# Predictions of a model fitted to DFT for possibly hypothetical materials (not simulated directly)

| crystal | space group | case | theory | remark | result |
|---|---|---|---|---|---|
| Mg0.125Cd0.0625Zn0.8125O/AlGaN (Al fraction 0.5) heterojunction on a (0001) GaN substrate | - | - | ML-HSE06+SOC | this method failed a lab check | conduction band step from Mg0.125Cd0.0625Zn0.8125O to Al0.5Ga0.5N 0.97 eV |
| K3InSi4 | Pnma, no. 62 | temperature: 300 | ML-r2SCAN | - | lattice contribution to the thermal conductivity at 300 K (directional average, single isotope per element, r2SCAN + BTE) 0.62 W/(m·K) |